Rough figures, taken from calculations and perturbed at random

Task: estimate the approximate HSE06 result for Ti at the Hf position next to Sn at the Hf position (Ti_Hf–Sn_Hf) in monoclinic HfO2.
Answer: (−3/−1) charge transition level below the CBM 1.07 eV